Estimates from a network trained on simulations for materials that may not exist:

crystal & space group & case & method & remark & ε(1-/0) − Ev [eV] \\
\hline
Zn2SiF8 & P-1, #2 & Si-on-F antisite defect & ML-r²SCAN with HSE06 band edges & further charges may be stable & 5.16 \\
La3GaO6 & Cmc21, #36 & N atom occupying an O lattice site & ML-r²SCAN with HSE06 band edges & further charges may be stable & 2.27 \\
Li4Y3ScS8 & R-3m, #166 & Sc-on-Y antisite defect & ML-DD-RSH-CAM & further charges may be stable & 3.28 \\
BaCa3HfZrO10 & P1 & Hf vacancy & ML-HSE06 hybrid DFT & further charges may be stable & 1.46 \\
ZnSnAsP & I212121, #24 & Y atom occupying an As lattice site & ML-DD-RSH-CAM & further charges may be stable & 0.94 \\
La2(SeO3)3 & Pnma, #62 & C atom occupying an O lattice site & ML-HSE06 hybrid DFT & further charges may be stable & 3.20 \\
Be2C & Fm-3m, #225 & Sc atom occupying a Be lattice site & ML-r²SCAN with HSE06 band edges & further charges may be stable & 2.05 \\
beta-Li3BN2 & - & Si atom occupying a N lattice site & ML-HSE06 hybrid DFT & further charges may be stable & 2.57 \\